Estimates, from a fitted model

ML-estimated high-frequency relative permittivity:
Zn₃B₂S₆: 5.1
Rb₃N: 5.0
LaInSe₃: 8.7
Zn₂Si: 15.8
Nb₂FeO₅: 6.2
RbGaMo₂O₈: 3.18
Hf₀.₂Sn₀.₈S₂ (P-3m1): 7.1
Ba₃Co₂F₁₂: 2.39
Mn₂ZrS₆: 9.2
TlBr₃: 4.88
SeF₄: 2.45
Na₀.₉₇K₀.₀₃BeTe₂: 6.7
Br3N: 4.66
Mg₃Zr₄BrN₇: 6.1
HTl: 8.1
HoKO2: 3.29